# Learned estimates of DFT results for possibly hypothetical materials (not calculations)

Formula	Theory	Remark	Valence-band edge of La₀.₅Y₀.₅LuO₃ above that of Sr₀.₅Pb₀.₅ZrO₃ [eV]
junction between La₀.₅Y₀.₅LuO₃ and Sr₀.₅Pb₀.₅ZrO₃ (substrate: Ba₀.₅Pb₀.₅TiO₃(001))	an ML model of a dielectric-dependent hybrid + SOC	this method failed a lab check	-0.33